Machine-learning estimates, not calculations

[ML-predicted HSE06 hybrid DFT] low quartz (silicon dioxide), As_{O}–Cuᵢ pair (remark: shallow levels aren't counted): transition level (2−/0) above Ev = 6.77 eV
[ML-predicted HSE06 hybrid DFT] 3C-silicon carbide, Be_{Si}–Oᵢ pair: pairing energy for (Be_{Si}-Oᵢ)[+] formed from Be_{Si}[0] + Oᵢ[+] (positive means attraction) = 1.99 eV
[surrogate HSE06 hybrid DFT] monoclinic zirconium oxide, Crᵢ diffusion, q = +2: migration barrier = 2.59 eV
[ML-predicted HSE06 hybrid DFT] HfO2 (Pca21), N on O's site next to interstitial K: pairing energy for (N_{O}-Kᵢ)[4+] formed from N_{O}[3+] + Kᵢ[+] (positive means attraction) = -0.24 eV
[ML-HSE06 hybrid DFT] wurtzite gallium(III) nitride, V_{N}–Clᵢ pair: pairing energy for neutral pair from neutral constituents (positive means attraction) = 2.76 eV
[ML-estimated HSE06 hybrid DFT] 2H-tungsten disulphide (P6₃/mmc, No. 194), Ca_{W}–Nb_{W} pair: pairing energy for (Ca_{W}-Nb_{W})[−] formed from Ca_{W}[0] + Nb_{W}[−] (positive means attraction) = 0.24 eV
[ML-HSE06 hybrid DFT] MgO (Fm-3m), Ag on Mg's site next to P on O's site: pairing energy for (Ag_{Mg}-P_{O})[2+] formed from Ag_{Mg}[0] + P_{O}[2+] (positive means attraction) = 1.85 eV
[ML-estimated HSE06 hybrid DFT] c-indium sesquioxide, Beᵢ–Crᵢ pair (remark: shallow levels aren't counted): transition level (3+/4+) above Ev = 1.55 eV
[estimated HSE06 hybrid DFT] tetragonal strontium titanium oxide, Mg_{Sr}–Sn_{Ti} pair: pairing energy for neutral pair from neutral constituents (positive means attraction) = -0.08 eV
[ML-estimated HSE06 hybrid DFT] alpha-aluminium oxide (R-3c, No. 167), In_{Al}–In_{Al} pair: pairing energy for neutral pair from neutral constituents (positive means attraction) = 0.02 eV
[ML-predicted HSE06 hybrid DFT] zinc-blende GaSb (F-43m), Be on Ga's site next to Lu on Ga's site: pairing energy for (Be_{Ga}-Lu_{Ga})[−] formed from Be_{Ga}[−] + Lu_{Ga}[0] (positive means attraction) = 0.1 eV
[ML-predicted HSE06 hybrid DFT] hexagonal La2O3 (P-3m1), Nb on La's site next to interstitial Be (remark: shallow levels aren't counted): double acceptor level (2−/−) above Ev = 4.9 eV
[surrogate HSE06 hybrid DFT] wurtzite zinc(II) oxide (P6₃mc, No. 186), complex formed by a tin-for-zinc substitution and a vanadium interstitial defect (remark: shallow levels aren't counted): triple donor level (2+/3+) above Ev = 1.57 eV
[ML-predicted HSE06 hybrid DFT] 3C-gallium(III) phosphide, Zn_{Ga}–Fᵢ pair: pairing energy for (Zn_{Ga}-Fᵢ)[0] formed from Zn_{Ga}[−] + Fᵢ[+] (positive means attraction) = 0.58 eV
[ML-predicted HSE06 hybrid DFT] wurtzite BeO, Ag on Be's site next to interstitial Li: pairing energy for (Ag_{Be}-Liᵢ)[2+] formed from Ag_{Be}[+] + Liᵢ[+] (positive means attraction) = -0.23 eV
[ML-HSE06 hybrid DFT] cubic yttrium(III) oxide (Ia-3, No. 206), F_{O}–La_{Y} pair: pairing energy for (F_{O}-La_{Y})[−] formed from F_{O}[−] + La_{Y}[0] (positive means attraction) = 0.14 eV
[ML-predicted HSE06 hybrid DFT] c-boron arsenide, Ga_{B}–Ga_{B} pair: pairing energy for (Ga_{B}-Ga_{B})[0] formed from Ga_{B}[0] + Ga_{B}[0] (positive means attraction) = -0.14 eV
[ML-predicted HSE06 hybrid DFT] diamond cubic silicon (Fd-3m, No. 227), Bi_{Si}–Feᵢ pair: pairing energy for (Bi_{Si}-Feᵢ)[2+] formed from Bi_{Si}[+] + Feᵢ[+] (positive means attraction) = -0.37 eV
[ML-HSE06 hybrid DFT] HfZrO₄ (HZO) (Pc, No. 7), Mg_{Zr}–V_{Zr} pair, ordered alloy (remark: shallow levels aren't counted): triple acceptor level (3−/2−) below Ec = 3.59 eV
[surrogate HSE06 hybrid DFT] rhombohedral lithium tantalate, Nᵢ diffusion, q = -1: migration barrier = 1.21 eV
[estimated HSE06 hybrid DFT] bixbyite scandium(III) oxide, Al_{Sc}–Naᵢ pair (remark: shallow levels aren't counted): donor level (0/+) above Ev = 5.3 eV
[ML-predicted r2SCAN meta-GGA] zircon-type ZrSiO₄, Sᵢ diffusion, q = -2: migration barrier = 0.38 eV
[estimated HSE06 hybrid DFT] sphalerite zinc(II) selenide, Sn_{Zn}–V_{Se} pair: pairing energy for neutral pair from neutral constituents (positive means attraction) = 1.55 eV
[ML-estimated HSE06 hybrid DFT] wurtzite AlN (P63mc), O on N's site next to Y on Al's site (remark: shallow levels aren't counted): acceptor level (−/0) above Ev = 4.95 eV